Surrogate-model predictions

At the ML-predicted HSE06 level, Au on Si's site next to C on Si's site in 4H-SiC (P63mc) (remark: shallow levels aren't counted) shows a transition level above valence band (0/-1) of 0.96 eV. At the ML-HSE06 level, a Ge–Be defect pair (Ge_Si–Be_Si) in β-Si3N4 (remark: shallow levels aren't counted) shows a transition level above valence band (-1/-2) of 1.51 eV. At the estimated HSE06 level, a Ni–N defect pair (Ni_Hf–N_O) in HfO2 (Pca21, no. 29) (remark: shallow levels aren't counted) shows a transition level above valence band (+2/+1) of 1.85 eV. At the ML-estimated HSE06 level, a P–Ag defect pair (P_C–Ag_C) in diamond (C) (remark: shallow levels aren't counted) shows a transition level above valence band (0/-1) of 2.7 eV. According to estimated HSE06, a Fe–Ag defect pair (Fe_i–Ag_Zr) in ordered Hf0.5Zr0.5O2 (Pc, no. 7) (modeled as an ordered alloy) (remark: shallow levels aren't counted) has a transition level above valence band (+3/+2) of 0.82 eV. At the ML-predicted HSE06 level, an Y–Sn defect pair (Y_Zr–Sn_Zr) in baddeleyite (ZrO2) (remark: shallow levels aren't counted) shows a transition level above valence band (+1/0) of 0.36 eV. According to ML-HSE06, a Ta–Si defect pair (Ta_Ge–Si_Ge) in quartz-type GeO2 (remark: shallow levels aren't counted) has a transition level above valence band (+1/0) of 5.06 eV. At the surrogate HSE06 level, Ca on B's site next to Sr on B's site in cubic BAs (F-43m) (remark: shallow levels aren't counted) shows a transition level above valence band (-1/-2) of 1.42 eV. At the ML-estimated HSE06 level, Si on F's site next to Ti on Ca's site in CaF2 (Fm-3m) (remark: shallow levels aren't counted) shows a transition level above valence band (+7/+5) of 3.04 eV. At the ML-predicted HSE06 level, a N–F defect pair (N_i–F_O) in bixbyite In2O3 (remark: shallow levels aren't counted) shows a transition level above valence band (+3/+2) of 0.92 eV. According to ML-estimated HSE06, Sc on Ti's site next to a vacancy of Ti in anatase TiO2 (I41/amd) (remark: shallow levels aren't counted) has a transition level above valence band (0/-1) of 1.1 eV. At the ML-predicted HSE06 level, a Zn–Ga defect pair (Zn_Si–Ga_Si) in alpha-quartz SiO2 (P3221, no. 154) (remark: shallow levels aren't counted) shows a transition level above valence band (+1/0) of 0.39 eV. At the ML-predicted HSE06 level, a Ni–C defect pair (Ni_i–C_Si) in zinc-blende Si0.5Ge0.5 (modeled as an ordered alloy) (remark: shallow levels aren't counted) shows a transition level above valence band (+1/0) of 0.04 eV. According to ML-predicted HSE06, a Ni–Be defect pair (Ni_i–Be_i) in corundum (Al2O3) (remark: shallow levels aren't counted) has a transition level above valence band (-1/-2) of 8.08 eV. According to estimated HSE06, Te on O's site next to interstitial Li in tetragonal SrTiO3 (I4/mcm) (remark: shallow levels aren't counted) has a transition level above valence band (+7/+5) of 0.74 eV. At the ML-HSE06 level, As on Ga's site next to C on Ga's site in wurtzite GaN (P63mc) (remark: shallow levels aren't counted) shows a transition level above valence band (+3/+1) of 1.79 eV. At the surrogate HSE06 level, a Li–Ga defect pair (Li_i–Ga_O) in β-Ga2O3 (C2/m, no. 12) (remark: shallow levels aren't counted) shows a transition level above valence band (+6/+4) of 1.21 eV. According to ML-HSE06, a Cl–Mn defect pair (Cl_i–Mn_Mg) in MgO (Fm-3m, no. 225) (remark: shallow levels aren't counted) has a transition level above valence band (+3/+2) of 0.7 eV. At the ML-predicted HSE06 level, a Te–C defect pair (Te_N–C_N) in Si2N2O (Cmc21, no. 36) (remark: shallow levels aren't counted) shows a transition level above valence band (+1/0) of 2.04 eV. At the ML-predicted HSE06 level, a Si–Ca defect pair (Si_Sn–Ca_Sn) in rutile SnO2 (remark: shallow levels aren't counted) shows a transition level above valence band (+2/+1) of 0.03 eV. At the ML-HSE06 level, a N–Sb defect pair (N_i–Sb_Ge) in diamond-cubic Ge (remark: shallow levels aren't counted) shows a transition level above valence band (+1/0) of 0.19 eV. At the ML-estimated HSE06 level, a Ni–Cu defect pair (Ni_i–Cu_i) in c-Si (remark: shallow levels aren't counted) shows a transition level above valence band (+1/0) of 0.97 eV. At the ML-estimated HSE06 level, F on O's site next to Mo on Zn's site in wurtzite ZnO (P63mc) (remark: shallow levels aren't counted) shows a transition level above valence band (+3/+2) of 1.21 eV. According to ML-HSE06, a F–Cd defect pair (F_i–Cd_Zn) in cubic ZnSe (remark: shallow levels aren't counted) has a transition level above valence band (+1/0) of 0.06 eV. At the ML-HSE06 level, a Ti–Cl defect pair (Ti_Al–Cl_As) in B3 AlAs (remark: shallow levels aren't counted) shows a transition level above valence band (0/-1) of 1.97 eV.